These calculated values have been blurred a little, so none is exact

* baddeleyite-type HfO2, complex of Al occupying one Hf site and Mg occupying one Hf site at nearest-neighbour separation: approximate HSE06 (remark: the host may rearrange around Al_Hf–Mg_Hf(0)) neutral binding energy 1.1 eV